## Mo(110) on C(111) (diamond structure)
ML-r2SCAN+rVV10 with HSE06 band edges results
Schottky barrier Φn: 4.1 eV

## Ni2AgSnGeS3 (Pm, #6)
ML-HSE results
estimated band gap Eg: 0.0 eV

## hexagonal perovskite Ba5Ta4O15, Ba–Ta antisite pair, charge: 0
ML-r²SCAN results
energy cost of swapping two nearby atoms: 5.4 eV

## intermetallic CoNiIn (C2/m, #12)
ML-r²SCAN results
formation energy from the elements: 0.0 eV/atom

## lithium peroxide (P-62m, #189), (10-10) surface, from the bulk band edges
ML-r²SCAN results
ionization potential (IP): 4.1 eV

## MnSi in contact with SiGe(110)
ML-r2SCAN with HSE06 band edges results
remark: this method failed a lab check
Schottky barrier Φn: 0.6 eV

## beryllium tin antimonide BeSnSb2 (I-42d, #122)
ML-G0W0 with spin-orbit coupling results
estimated band gap Eg: 0.6 eV

## intermetallic Ru5Ir (Cm, #8)
ML-r²SCAN results
estimated band gap Eg: 0.0 eV

## LaY3Nb4O16 (C222), at 300 K
ML-r²SCAN results
κL (isotopically pure): 4 W/m-K

## RbSbCrO6 (P312)
ML-r²SCAN results
formation energy from the elements: -1.7 eV/atom

## intermetallic Rh2In2Ga (Immm, #71), (001) surface
ML-RPBE results
DFT-RPBE adsorption energy E_ads of H: 0.0 eV

## intermetallic Mn2FeGa (Imm2, #44), Fe–Ga antisite pair, charge: 0
ML-r²SCAN results
energy cost of swapping two nearby atoms: 0.3 eV